Estimates for ideal, clean interfaces

Within ML-r2SCAN+rVV10, the Ti2GaC(0001)/ZrGe(001) interface is found to have an ideal work of separation of 3.61 J/m^2.
the AuSn4(110)/BaSnO3(100) interface was studied in ML-r2SCAN+rVV10 (remark: this method failed a lab check: work of separation), where its ideal work of separation equals 1.18 J/m^2.
the NdMg2(110)/SrZn2P2(0001) interface was studied in ML-r2SCAN+rVV10 (remark: this method failed a lab check: work of separation), where its ideal work of separation equals 1.71 J/m^2.
Within ML-r2SCAN+rVV10, the ZrIr3(100)/Fe(110) interface is found to have an ideal work of separation of 5.05 J/m^2.
Within ML-r2SCAN+rVV10, the Pd(110)/Nb3Sn(110) interface is found to have an ideal work of separation of 5.6 J/m^2.
the TbZn(110)/PdAs2(100) interface was studied in ML-r2SCAN+rVV10, where its ideal work of separation equals 2.54 J/m^2.
the PrHg(100)/BaZrO3(100) interface was studied in ML-r2SCAN+rVV10 (remark: this method failed a lab check: work of separation), where its ideal work of separation equals 1.71 J/m^2.
Within ML-r2SCAN+rVV10, the CuAu(110)/TiSi2(010) [Fddd] interface is found to have an ideal work of separation of 2.81 J/m^2.
Within ML-r2SCAN+rVV10, Al(111) on scheelite-structured SrMoO4(001) (remark: this method failed a lab check: a work of adhesion's change between two substrates) is found to have an ideal work of separation of 0.73 J/m^2.
the TiGa3(101)/Rh(110) interface was studied in ML-r2SCAN+rVV10, where its ideal work of separation equals 4.96 J/m^2.
Cr(110) on NiSi(011) (MnP structure) was studied in ML-r2SCAN+rVV10 (remark: this method has passed no lab check, and failed one on pairs that react), where its ideal work of separation equals 3.79 J/m^2.
Within ML-r2SCAN+rVV10, I4/m Ti5Se4(110) on P63/mmc Re(10-10) is found to have an ideal work of separation of 2.22 J/m^2.
Within ML-r2SCAN+rVV10, the InSbS3(001)/SnO(001) interface is found to have an ideal work of separation of 0.27 J/m^2.
Within ML-r2SCAN+rVV10, Fm-3m CsH(100) on P-3m1 CaCd2P2(0001) is found to have an ideal work of separation of 0.63 J/m^2.
the CoAl(110)/BaO2(001) interface was studied in ML-r2SCAN+rVV10 (remark: this method failed a lab check: work of separation), where its ideal work of separation equals 3.78 J/m^2.
Within ML-r2SCAN+rVV10, the GaF3(10-14)/FeSe2(010) interface is found to have an ideal work of separation of 1 J/m^2.